Surrogate-model predictions

ML-estimated HSE predicts that a complex of the potassium interstitial and substitutional yttrium on the zinc site in zinc oxide has an association energy (positive = bound) for neutral pair from neutral constituents of -0.45 eV.
surrogate HSE gives a complex of substitutional molybdenum on the gallium site and substitutional beryllium on the gallium site in monoclinic gallium oxide an association energy (positive = bound) for (Be_Ga-Mo_Ga) (q = +2) from Be_Ga (q = -1) + Mo_Ga (q = +3) of 1.4 eV.
ML-estimated HSE predicts that a complex of the manganese interstitial and substitutional barium on the hafnium site in hafnium silicate (I4_1/amd) has an association energy (positive = bound) for neutral pair from neutral constituents of 6.79 eV.
surrogate HSE predicts that a complex of the potassium interstitial and substitutional lanthanum on the zirconium site in monoclinic zirconia (P2_1/c) (remark: shallow levels aren't counted) has a charge-state transition level (+/0) referenced to the VBM of 0.6 eV.
ML-r²SCAN gives tantalum diffusing interstitially in yttrium fluoride (Pnma) (orthorhombic, 2+ charge state) a migration barrier of 1.93 eV.
estimated HSE gives a complex of the fluorine interstitial and substitutional potassium on the silicon site in alpha-quartz silica an association energy (positive = bound) for p-type limit, EF = Ev of 1.64 eV.
ML-predicted HSE predicts that Fe on Hf's site next to Ti on Zr's site in HfZrO4 (Pc) (an ordered alloy) (remark: shallow levels aren't counted) has a charge-state transition level (0/-) referenced to the VBM of 1.12 eV.
surrogate HSE predicts that a complex of the carbon interstitial and substitutional selenium on the oxygen site in monoclinic hafnium oxide (remark: shallow levels aren't counted) has a charge-state transition level (3-/4-) referenced to the VBM of 5.67 eV.
ML-predicted r²SCAN gives boron diffusing interstitially in aluminum nitride (1+ charge state) a migration barrier of 1.29 eV.
ML-HSE predicts that N on Si's site next to Ti on C's site in 4H-SiC (P63mc) has an association energy (positive = bound) for (N_Si-Ti_C) (q = +3) from N_Si (q = +1) + Ti_C (q = +2) of 1.26 eV.
estimated HSE gives interstitial F next to interstitial Mn in diamond-cubic Ge (Fd-3m) an association energy (positive = bound) for EF = Ev + Eg/2 of 0.83 eV.
ML-HSE predicts that a complex of substitutional selenium on the oxygen site and substitutional rhenium on the tin site in cassiterite (tin dioxide) (remark: shallow levels aren't counted) has a charge-state transition level (2+/+) referenced to the VBM of 2.17 eV.